Estimates for ideal, clean interfaces

estimated r2SCAN+rVV10 run on B₂₇-TiB(101) deposited on cubic MgPd(110) finished: W_sep = 2.94 J m-2
estimated r2SCAN+rVV10 run on Fm-3m NdSe(100) on Fd-3m TiW(100) [bcc (100)] finished: W_sep = 1.93 J m-2
estimated r2SCAN+rVV10 run on Pnma FeB(001) on Cmcm TiSi2(010) finished: W_sep = 3.55 J m-2
estimated r2SCAN+rVV10 run on hexagonal MnTe(101̄0) deposited on wurtz-kesterite Ag₂ZnSiS₄(010) finished: W_sep = 0.48 J m-2
estimated r2SCAN+rVV10 run on hexagonal AlB₂(0001) deposited on trigonal BaMg₂Sb₂(0001) (remark: this method failed a lab check: work of separation) finished: W_sep = 1.01 J m-2
estimated r2SCAN+rVV10 run on orthorhombic GeS(100) deposited on cubic LiCl(100) finished: W_sep = 0.27 J m-2
estimated r2SCAN+rVV10 run on tetragonal PbTiO₃(210) deposited on cubic KCl(110) finished: W_sep = 0.68 J m-2
estimated r2SCAN+rVV10 run on η′-Cu₆Sn₅(100) deposited on tetragonal InGaP₂(100) [zincblende (110)] (remark: this method failed a lab check: work of separation) finished: W_sep = 1.19 J m-2